ML estimates for possibly hypothetical materials (not calculations)

According to ML-r2SCAN, Zr₃PSe₃ (P3̄m1, no. 164) has an absorption of a small sphere in water (400 to 700 nm) of 18.4 μm²/μm³.

At the ML-r2SCAN level, Al₂Ru₂CoCrAg₂ (P4̄m2, no. 115) shows an absorption of a small sphere in water (400 to 700 nm) of 13.4 μm²/μm³.

According to ML-r2SCAN, Zn₂Ca₆Ni (C2/m, no. 12) has an absorption of a small sphere in water (400 to 700 nm) of 48.2 μm²/μm³.

At the ML-r2SCAN level, AgCu₂Ni₉ (P4/mmm, no. 123) shows an absorption of a small sphere in water (400 to 700 nm) of 18.0 μm²/μm³.

According to ML-r2SCAN, Fe₆Ba₂GeTe (Immm, no. 71) has an absorption of a small sphere in water (400 to 700 nm) of 17.4 μm²/μm³.

At the ML-r2SCAN level, Rh₂Ba₂Ge (C2/c, no. 15) shows an absorption of a small sphere in water (400 to 700 nm) of 16.3 μm²/μm³.

According to ML-r2SCAN, IrCoTi₆ (Fm3̄m, no. 225) has an absorption of a small sphere in water (400 to 700 nm) of 12.5 μm²/μm³.

According to ML-r2SCAN, Sc3IrB5 (P-62m) has an absorption of a small sphere in water (400 to 700 nm) of 12.8 μm²/μm³.